This document contains no calculations or measurements, only machine-learned estimates of what each named method would give. Some random noise has been added.

In the ML-estimated r2SCAN description of Be on the Si sublattice at the junction of Nb and SiGe (110) (remark: an idealized interface), the minimum segregation energy (interface minus semiconductor interior, at the most favourable site) is -1.5 eV.
The ML-estimated r2SCAN prediction for the interface segregation energy of Bi substituting for Ge at the interface that Ge (111) forms with Be (hcp) (remark: an idealized interface) is -0.48 eV.
For a system consisting of the Hf_i defect at the plane of contact between ErSi and Ge (110) (remark: an idealized interface), the ML-estimated r2SCAN segregation energy per dopant atom is -2.8 eV.
The short answer is that the ML-estimated r2SCAN dopant segregation energy (positive if the dopant prefers the semiconductor interior to every interface site) for the Sn-on-Si substitution at an interface site in the Y/SiGe (100) stack (remark: an idealized interface) is -0.2 eV.
The value we adopt for the ML-estimated r2SCAN segregation energy per atom (most stable interface position minus a position inside the semiconductor) of an interstitial B atom sitting between the Mo3Ge film and the Si (111) surface (remark: an idealized interface) is -3.2 eV.
The ML-estimated r2SCAN result for the interfacial segregation energy (energy at the preferred interface site, taking the semiconductor interior as zero) of P occupying one Si site at the interface between WNi4 and Si (110) (remark: an idealized interface) is -1.46 eV.
We report the ML-estimated r2SCAN interface segregation energy (referenced to the dopant inside the semiconductor, negative if the best interface site attracts it) for the Hf_i defect at an interface site in the Ni3Ge/Si (100) stack (remark: an idealized interface) as -2.67 eV.
When an interface between NbCr2 and Si (111) containing the Cu_i defect (remark: an idealized interface) is treated with ML-estimated r2SCAN, the dopant segregation energy (best interface site relative to the semiconductor interior, negative if the interface is preferred) is about -2.20 eV.
The dopant segregation energy (best interface site relative to the semiconductor interior, negative if the interface is preferred) for one O atom in an interstitial position at the buried interface of Sc-covered SiGe (100) (remark: an idealized interface), according to ML-estimated r2SCAN, is about -2.4 eV.
With exchange and correlation described by ML-estimated r2SCAN, the energy of segregation (dopant at the optimal interface site minus dopant in the semiconductor) for an interface between Ru2Si (Co2Si type) and Ge (111) containing the Pt_i defect (remark: an idealized interface) is -2.1 eV.
Question: For NbPd3 on Ge (100) with Pt at an interstitial site at the interface (remark: an idealized interface), what is the interface segregation energy in ML-estimated r2SCAN? Answer: -1.34 eV.
In this work, the solute segregation energy (energy with the dopant at its preferred interface site less that with it in the semiconductor) for the B_Si substitutional defect at the interface between Ag3Sn and Si (100) (remark: an idealized interface) at the ML-estimated r2SCAN level is about -0.4 eV.
The ML-estimated r2SCAN value of the dopant segregation energy (positive if the dopant prefers the semiconductor interior to every interface site) for an interstitial Zn atom placed at the Ca2N-on-Si (111) interface (remark: an idealized interface) is -1.7 eV.
Modelling W at an interstitial site in the interfacial region of LaPt2/Ge (111) (remark: an idealized interface) with ML-estimated r2SCAN, one finds that the interfacial dopant segregation energy is -2.7 eV.
The segregation energy (final minus initial energy as the dopant leaves the semiconductor interior for the best interface site) that ML-estimated r2SCAN assigns to C at an interstitial site placed at the Cd (hcp)-on-Si (111) interface (remark: an idealized interface) is -0.7 eV.
The short answer is that the ML-estimated r2SCAN segregation energy per dopant atom for Sn on a host lattice site where CaGe meets Si (110) (remark: an idealized interface) is -0.73 eV.
